formula & space group & functional & result \\
\hline
NbGeS3 & P21/m & ML-r2SCAN meta-GGA & resistivity–mean free path product (ρλ) 37.0 ×10⁻¹⁶ Ω m² \\
orthorhombic WRhIr$_4$ & Cmmm, #65 & ML-r2SCAN meta-GGA & electronic density of states at the Fermi level N(E$_F$) 0.583 per eV per atom \\